Surrogate-model predictions

When a complex of an Au_C substitution and a gallium atom occupying a silicon site in 4H-SiC (P63mc) is calculated with ML-predicted HSE06, the energy released by the reaction Au_C(+2) + Ga_Si(0) → Au_C–Ga_Si(+2) is 1.46 eV.
We ran surrogate r2SCAN on S_Ir bound to a nearest-neighbour Ir vacancy in Ir (Fm-3m) (fcc) and found that its long-range migration barrier is 1.67 eV.
When W on the Hf site next to interstitial K in monoclinic HfO2 (P21/c) is calculated with ML-predicted HSE06, the binding energy of the pair in charge state 0 is 0.58 eV.
We ran surrogate HSE06 on K at a site normally held by Si in the first coordination shell of W on the Hf sublattice in zircon-type HfSiO4 (remark: shallow levels aren't counted) and found that its transition level above valence band (-4/-6) is 6.99 eV.
We ran surrogate r2SCAN on W_i [+6] in Al2O3 (R-3c) (corundum) and found that its kinetic barrier to long-range diffusion is 4.9 eV.
We ran surrogate HSE06 on an interstitial Ga atom in the first coordination shell of C occupying one Ga site in wurtzite GaN (remark: shallow levels aren't counted) and found that its ε(+4/+2) referenced to the valence band edge is 0.95 eV.
When a nearest-neighbor pair of Mg on the Be site and C on the O site in wurtzite BeO is calculated with estimated HSE06, the binding energy (positive if they attract) (C_O(+3) + Mg_Be(0) → C_O–Mg_Be(+3)) is 0.97 eV.
When the Se_P-Si_Ga complex in zinc-blende GaP is calculated with ML-HSE06, the energy gain upon Se_P(+1) + Si_Ga(+1) → Se_P–Si_Ga(+2) is -0.62 eV.
We ran ML-estimated HSE06 on Si on Ca's site next to a vacancy of F in CaF2 (Fm-3m) and found that its charge-conserving binding energy for Si_Ca(-2) + v_F(-1) → Si_Ca–v_F(-3) is 1.21 eV.
When a complex of substitutional As on the Mg sublattice and a Be_i interstitial in rock-salt MgO is calculated with ML-HSE06, the pair binding energy at total charge -2 is 2.32 eV.
We ran estimated HSE06 on lithium at a titanium site beside silver in place of one strontium atom in tetragonal SrTiO3 and found that its charge-conserving binding energy for Ag_Sr(0) + Li_Ti(-1) → Ag_Sr–Li_Ti(-1) is 0.45 eV.
We ran estimated HSE06 on Mg on Zr's site next to Mg on Zr's site in zircon, ZrSiO4 (remark: shallow levels aren't counted) and found that its energy of the -1/-2 transition above the valence band top is 1.39 eV.